Machine-learning estimates, not calculations

Compound, Symmetry, Case, Theory, Result
alpha-quartz silica, #154, complex of vanadium at an interstitial site and Cu at an interstitial site, ML-DFT-HSE06, binding energy Eb (positive = bound) for neutral pair from neutral constituents 2.79 eV
monoclinic ZrO2, -, Ge on Zr's site next to interstitial N, ML-estimated HSE06, binding energy (positive if they attract) (between neutral defects) 0.77 eV
bulk 2H-WSe2, -, Nb on the W sublattice paired with Nb on the W sublattice at nearest-neighbour distance, estimated HSE06, binding energy (positive if they attract) (Fermi level at the conduction band's bottom) -0.55 eV
Si2N2O, Cmc21, Ga on the Si sublattice adjacent to the O monovacancy, ML-estimated HSE06, pair binding energy at total charge -1 0.81 eV
bixbyite In2O3, -, nearest-neighbor pair of interstitial sodium and a silicon atom occupying an indium site, ML-estimated HSE06, equilibrium binding energy at the conduction band's bottom 0.08 eV
zinc-blende GaAs, -, Ba_Ga-Ga_As pair, ML-predicted HSE06, "energy lowering upon pairing, Ba_Ga(-1) + Ga_As(-1) → Ba_Ga–Ga_As(-2) 0.08 eV"
wurtzite ZnO, -, substitutional Ba on the Zn site with S occupying one O site as its nearest neighbour, ML-predicted HSE06, binding energy associated with Ba_Zn(0) + S_O(+2) → Ba_Zn–S_O(+2) 0.57 eV
fluorite CeO2, -, nearest-neighbor pair of a chlorine interstitial and magnesium on the cerium site, ML-HSE06, E_B (neutral) 2.92 eV
wurtzite AlN, -, Cl_i-Mn_i complex, surrogate HSE06, pair binding energy (Cl_i(-1) + Mn_i(0) → Cl_i–Mn_i(-1)) 0.67 eV
"hafnon, HfSiO4", -, substitutional Ga on the Si site and substitutional Cd on the Hf site side by side, estimated HSE06, energy gain upon Cd_Hf(-2) + Ga_Si(-1) → Cd_Hf–Ga_Si(-3) -0.73 eV
monoclinic HfO2, -, Se_O-H_i pair, ML-estimated HSE06, pair binding energy at total charge +3 -0.05 eV
rutile GeO2, P42/mnm, one Co atom in an interstitial position and Mo occupying one Ge site on neighbouring sites, ML-estimated HSE06, binding energy (positive if they attract) (Mo_Ge(+2) + Co_i(+2) → Mo_Ge–Co_i(+4)) -1.52 eV